Neural-network predictions for possibly hypothetical materials (not first-principles results):

formula	space group	case	method	remark	result
film of Ag(001) on CaZrO₃(001)	-	-	ML-r²SCAN+rVV10	this method failed a lab check	contact angle θ 111 degrees
Gd₃Zr₉Ga₂Si₆C₆	P2/m	-	ML-DFT (r2SCAN)	-	S-wave velocity VS 3.8 km/s
Ni-Zn-Al compound Ni₄ZnAl	P4/mmm	-	ML-DFT (r2SCAN)	-	figure of merit ρλ along the optimal transport axis 9 ×10⁻¹⁶ Ω m²
BiBaS₂Cl	Pnma	for T = 300 K	ML-DFT (r2SCAN)	-	κph ∥ c 0.8 W/m·K